# Learned estimates of DFT results for real and hypothetical materials (not simulated directly)

Na2SeMo2O8 [P-1] was studied in ML-r2SCAN+U, with HSE06's ε∞, where its static dielectric constant equals 10.3.
Within ML-HSE06 with spin–orbit coupling, the GaAs0.375Sb0.625/In0.625Ga0.375As0.5Sb0.5 heterojunction grown on GaSb(001) (remark: this method failed a lab check) is found to have an electron barrier from the first layer into the second of -0.17 eV.
Within ML-r2SCAN+rVV10 with HSE06 band edges, a substitutional Cr impurity at the In site in Ag2InAlSe4 [I-4] (remark: further charges may be stable) is found to have a transition level above valence band (0/-1) of 1.22 eV.
Within ML-r2SCAN meta-GGA, LaTaCuSi [Pmmm] is found to have a bulk modulus of 105 GPa.